ML estimates for possibly hypothetical materials:

crystal, space group, functional, remark, rate of change of the band gap with pressure [meV/GPa]
SrLa2MgS5, No. 140, ML-r2SCAN+rVV10, -, -33
SrAsO3Cl, No. 62, ML-r2SCAN, -, 33
Ag2NiVSe4, No. 111, ML-r2SCAN+rVV10, -, -18
Sr2MnZrSe5, Cmc21, ML-r2SCAN+rVV10, -, -76
Sr4La2Zn2O9, No. 146, ML-r2SCAN, -, 29
LiBiF4, No. 14, ML-r2SCAN, -, -3
BiYV2O8, No. 164, ML-r2SCAN, -, 5
Cu3Ti(MoO4)4, No. 6, ML-r2SCAN, -, -4
Si10H8F3NaN4O, No. 2, ML-r2SCAN+rVV10, -, -98
CaCoMo3N9, No. 8, ML-r2SCAN, -, -4
NOIF4, No. 108, ML-r2SCAN+rVV10, -, -27
GaPtV2O6, R3, ML-r2SCAN+U, -, -2
C10H16O, No. 4, ML-r2SCAN+rVV10, -, -56
Zn3Ga2S6, R3, ML-r2SCAN, -, 73
FeSc2(PO4)3, No. 41, ML-r2SCAN+U, -, 27
C22H24AlN4O4, P-1, ML-r2SCAN+rVV10, -, -58
RbNdV4O12, C2/c, ML-r2SCAN, 4f levels left out, 14
Be2AsN3, No. 36, ML-r2SCAN, -, 8
K2LiTaO4, No. 82, ML-r2SCAN, -, 105
Ag2ScGaTe4, I-4, ML-r2SCAN+rVV10, -, 2
MgCo2TlO6, No. 146, ML-r2SCAN+U, -, -2
GaTiTaO6, No. 2, ML-r2SCAN, -, 9
BaSrMn2H18, No. 63, ML-r2SCAN, -, -31
RbAg2AsS4, I-42m, ML-r2SCAN+rVV10, -, -37